Properties predicted by machine learning for possibly hypothetical materials (not calculations)

With an ML model of a dielectric-dependent hybrid+SOC, we obtain for the β-AlInₓGa₁₋ₓO₃ (x = 0.25)–β-Al₀.₂₅In₀.₂₅Ga₁.₅O₃ heterointerface, strained to β-Al₀.₅In₀.₂₅Ga₁.₂₅O₃ (001) (remark: this method failed a lab check) a conduction band offset Ec(β-Al₀.₂₅In₀.₂₅Ga₁.₅O₃) − Ec(β-AlIn₀.₂₅Ga₀.₇₅O₃) of -0.51 eV.
Calculations on the NaTaO₃–KTaₓSb₁₋ₓO₃ (x = 0.5) heterointerface, strained to PbHfO₃ (001) with an ML model of a dielectric-dependent hybrid+SOC (remark: this method failed a lab check) yield a conduction band offset Ec(KTa₀.₅Sb₀.₅O₃) − Ec(NaTaO₃) of 0.25 eV.
Calculations on Ca0.5Pb0.5SnO3/SrSnO3 on LSAT(001) with an ML model of a dielectric-dependent hybrid+SOC (remark: this method failed a lab check) yield a conduction band offset Ec(SrSnO₃) − Ec(Ca₀.₅Pb₀.₅SnO₃) of -0.36 eV.
With an ML model of a dielectric-dependent hybrid+SOC, we obtain for PbZrO3/BaHf0.25Sn0.75O3 on SrHfO3(001) (remark: this method failed a lab check) a conduction band offset Ec(BaHf₀.₂₅Sn₀.₇₅O₃) − Ec(PbZrO₃) of -0.14 eV.
With an ML model of a dielectric-dependent hybrid+SOC, we obtain for the SrₓCa₁₋ₓSnO₃ (x = 0.5)–Sr₀.₅Pb₀.₅Sn₀.₅Ti₀.₅O₃ heterointerface, strained to SrHf₀.₅Sn₀.₅O₃ (001) (remark: this method failed a lab check) a conduction band offset Ec(Sr₀.₅Pb₀.₅Sn₀.₅Ti₀.₅O₃) − Ec(Sr₀.₅Ca₀.₅SnO₃) of 0.77 eV.
Calculations on the PbZrₓTi₁₋ₓO₃ (x = 0.75)–KₓAg₁₋ₓNbO₃ (x = 0.5) heterointerface, strained to La₀.₅Bi₀.₅AlO₃ (001) with an ML model of a dielectric-dependent hybrid+SOC (remark: this method failed a lab check) yield a conduction band offset Ec(K₀.₅Ag₀.₅NbO₃) − Ec(PbZr₀.₇₅Ti₀.₂₅O₃) of -1.06 eV.
Calculations on β-Al0.25In0.25Ga1.5O3/β-Al0.5Ga1.5O3 on β-Al1.5In0.5O3(001) with an ML model of a dielectric-dependent hybrid+SOC (remark: this method failed a lab check) yield a conduction band offset Ec(β-Al₀.₅Ga₁.₅O₃) − Ec(β-Al₀.₂₅In₀.₂₅Ga₁.₅O₃) of 0.37 eV.
With an ML model of a dielectric-dependent hybrid+SOC, we obtain for BaTiO3/BiAl0.25Sc0.75O3 on BaSnO3(001) (remark: this method failed a lab check) a conduction band offset Ec(BiAl₀.₂₅Sc₀.₇₅O₃) − Ec(BaTiO₃) of 0.76 eV.
With an ML model of a dielectric-dependent hybrid+SOC, we obtain for the KₓAg₁₋ₓSbO₃ (x = 0.5)–SrHfO₃ heterointerface, strained to SrTiO₃ (001) (remark: this method failed a lab check) a conduction band offset Ec(SrHfO₃) − Ec(K₀.₅Ag₀.₅SbO₃) of 3.95 eV.
With an ML model of a dielectric-dependent hybrid+SOC, we obtain for the BiGaO₃–AgTaO₃ heterointerface, strained to SrTiO₃ (001) (remark: this method failed a lab check) a conduction band offset Ec(AgTaO₃) − Ec(BiGaO₃) of -0.11 eV.
With an ML model of a dielectric-dependent hybrid+SOC, we obtain for β-Al1.25In0.5Ga0.25O3/β-Al0.25In0.25Ga1.5O3 on β-Al0.75Ga1.25O3(−201) (remark: this method failed a lab check) a conduction band offset Ec(β-Al₀.₂₅In₀.₂₅Ga₁.₅O₃) − Ec(β-Al₁.₂₅In₀.₅Ga₀.₂₅O₃) of -0.48 eV.
With an ML model of a dielectric-dependent hybrid+SOC, we obtain for the SrSnₓTi₁₋ₓO₃ (x = 0.75)–YScₓIn₁₋ₓO₃ (x = 0.25) heterointerface, strained to SrTiO₃ (001) (remark: this method failed a lab check) a conduction band offset Ec(YSc₀.₂₅In₀.₇₅O₃) − Ec(SrSn₀.₇₅Ti₀.₂₅O₃) of 0.68 eV.
Calculations on the YₓBi₁₋ₓGaO₃ (x = 0.5)–BiInO₃ heterointerface, strained to Ba₀.₅Pb₀.₅Hf₀.₇₅Sn₀.₂₅O₃ (001) with an ML model of a dielectric-dependent hybrid+SOC (remark: this method failed a lab check) yield a conduction band offset Ec(BiInO₃) − Ec(Y₀.₅Bi₀.₅GaO₃) of -0.37 eV.
With an ML model of a dielectric-dependent hybrid+SOC, we obtain for Ca0.5Pb0.5ZrO3/Na0.5Ag0.5TaO3 on NdScO3(001) (remark: this method failed a lab check) a conduction band offset Ec(Na₀.₅Ag₀.₅TaO₃) − Ec(Ca₀.₅Pb₀.₅ZrO₃) of -1.47 eV.
Calculations on NaNbO3/BiAl0.25Y0.75O3 on SrTiO3(001) with an ML model of a dielectric-dependent hybrid+SOC (remark: this method failed a lab check) yield a conduction band offset Ec(BiAl₀.₂₅Y₀.₇₅O₃) − Ec(NaNbO₃) of 1.21 eV.
Calculations on the BaSnₓTi₁₋ₓO₃ (x = 0.75)–PbSnO₃ heterointerface, strained to Ba₀.₅Sr₀.₅ZrO₃ (001) with an ML model of a dielectric-dependent hybrid+SOC (remark: this method failed a lab check) yield a conduction band offset Ec(PbSnO₃) − Ec(BaSn₀.₇₅Ti₀.₂₅O₃) of -0.45 eV.
Calculations on the β-AlₓIn₁₋ₓGaO₃ (x = 0.5)–β-Al₀.₅In₀.₂₅Ga₁.₂₅O₃ heterointerface, strained to β-AlIn₀.₂₅Ga₀.₇₅O₃ (−201) with an ML model of a dielectric-dependent hybrid+SOC (remark: this method failed a lab check) yield a conduction band offset Ec(β-Al₀.₅In₀.₂₅Ga₁.₂₅O₃) − Ec(β-Al₀.₅In₀.₅GaO₃) of 0.18 eV.
With an ML model of a dielectric-dependent hybrid+SOC, we obtain for the BaₓPb₁₋ₓSnO₃ (x = 0.5)–KTaₓSb₁₋ₓO₃ (x = 0.5) heterointerface, strained to KNbO₃ (001) (remark: this method failed a lab check) a conduction band offset Ec(KTa₀.₅Sb₀.₅O₃) − Ec(Ba₀.₅Pb₀.₅SnO₃) of 1.14 eV.
With an ML model of a dielectric-dependent hybrid+SOC, we obtain for Ca0.5Pb0.5TiO3/CaHfO3 on SrTiO3(001) (remark: this method failed a lab check) a conduction band offset Ec(CaHfO₃) − Ec(Ca₀.₅Pb₀.₅TiO₃) of 2.70 eV.
With an ML model of a dielectric-dependent hybrid+SOC, we obtain for β-Ga2O3/β-AlGaO3 on β-Al1.5Ga0.5O3(010) (remark: this method failed a lab check) a conduction band offset Ec(β-AlGaO₃) − Ec(β-Ga₂O₃) of 1.19 eV.
Calculations on the CaZrO₃–NaTaₓSb₁₋ₓO₃ (x = 0.5) heterointerface, strained to Ca₀.₅Pb₀.₅ZrO₃ (001) with an ML model of a dielectric-dependent hybrid+SOC (remark: this method failed a lab check) yield a conduction band offset Ec(NaTa₀.₅Sb₀.₅O₃) − Ec(CaZrO₃) of -1.48 eV.
Calculations on the SrₓPb₁₋ₓTiO₃ (x = 0.5)–PbTiO₃ heterointerface, strained to K₀.₅Ag₀.₅Ta₀.₅Nb₀.₅O₃ (001) with an ML model of a dielectric-dependent hybrid+SOC (remark: this method failed a lab check) yield a conduction band offset Ec(PbTiO₃) − Ec(Sr₀.₅Pb₀.₅TiO₃) of -0.09 eV.
With an ML model of a dielectric-dependent hybrid+SOC, we obtain for the SrₓPb₁₋ₓSnO₃ (x = 0.5)–SrZrₓHf₁₋ₓO₃ (x = 0.75) heterointerface, strained to GdScO₃ (001) (remark: this method failed a lab check) a conduction band offset Ec(SrZr₀.₇₅Hf₀.₂₅O₃) − Ec(Sr₀.₅Pb₀.₅SnO₃) of 1.62 eV.
With an ML model of a dielectric-dependent hybrid+SOC, we obtain for La0.5Bi0.5InO3/PbTiO3 on YIn0.75Lu0.25O3(001) (remark: this method failed a lab check) a conduction band offset Ec(PbTiO₃) − Ec(La₀.₅Bi₀.₅InO₃) of -1.21 eV.
Calculations on the Ca₀.₅Pb₀.₅Zr₀.₅Hf₀.₅O₃–KTaO₃ heterointerface, strained to NdScO₃ (001) with an ML model of a dielectric-dependent hybrid+SOC (remark: this method failed a lab check) yield a conduction band offset Ec(KTaO₃) − Ec(Ca₀.₅Pb₀.₅Zr₀.₅Hf₀.₅O₃) of -1.81 eV.
Calculations on the BaₓPb₁₋ₓHfO₃ (x = 0.5)–LaAlₓY₁₋ₓO₃ (x = 0.5) heterointerface, strained to GdScO₃ (001) with an ML model of a dielectric-dependent hybrid+SOC (remark: this method failed a lab check) yield a conduction band offset Ec(LaAl₀.₅Y₀.₅O₃) − Ec(Ba₀.₅Pb₀.₅HfO₃) of 2.33 eV.
With an ML model of a dielectric-dependent hybrid+SOC, we obtain for LaAl0.25In0.75O3/KTaO3 on SrTiO3(001) (remark: this method failed a lab check) a conduction band offset Ec(KTaO₃) − Ec(LaAl₀.₂₅In₀.₇₅O₃) of -2.02 eV.
With an ML model of a dielectric-dependent hybrid+SOC, we obtain for the LaGaₓSc₁₋ₓO₃ (x = 0.75)–K₀.₅Ag₀.₅Nb₀.₇₅Sb₀.₂₅O₃ heterointerface, strained to BaSn₀.₅Ti₀.₅O₃ (001) (remark: this method failed a lab check) a conduction band offset Ec(K₀.₅Ag₀.₅Nb₀.₇₅Sb₀.₂₅O₃) − Ec(LaGa₀.₇₅Sc₀.₂₅O₃) of -3.21 eV.
With an ML model of a dielectric-dependent hybrid+SOC, we obtain for La0.5Y0.5Al0.5In0.5O3/SrZr0.25Ti0.75O3 on La0.5Bi0.5ScO3(001) (remark: this method failed a lab check) a conduction band offset Ec(SrZr₀.₂₅Ti₀.₇₅O₃) − Ec(La₀.₅Y₀.₅Al₀.₅In₀.₅O₃) of -2.28 eV.
Calculations on the β-AlₓIn₁₋ₓGaO₃ (x = 0.75)–β-Al₁.₂₅In₀.₂₅Ga₀.₅O₃ heterointerface, strained to β-Al₀.₅Ga₁.₅O₃ (001) with an ML model of a dielectric-dependent hybrid+SOC (remark: this method failed a lab check) yield a conduction band offset Ec(β-Al₁.₂₅In₀.₂₅Ga₀.₅O₃) − Ec(β-Al₀.₇₅In₀.₂₅GaO₃) of 0.23 eV.
Calculations on the BaTiO₃–AgSbO₃ heterointerface, strained to PbHfO₃ (001) with an ML model of a dielectric-dependent hybrid+SOC (remark: this method failed a lab check) yield a conduction band offset Ec(AgSbO₃) − Ec(BaTiO₃) of -1.77 eV.
With an ML model of a dielectric-dependent hybrid+SOC, we obtain for the LaScO₃–La₀.₅Y₀.₅Sc₀.₇₅In₀.₂₅O₃ heterointerface, strained to Ca₀.₅Pb₀.₅Zr₀.₅Sn₀.₅O₃ (001) (remark: this method failed a lab check) a conduction band offset Ec(La₀.₅Y₀.₅Sc₀.₇₅In₀.₂₅O₃) − Ec(LaScO₃) of 0.21 eV.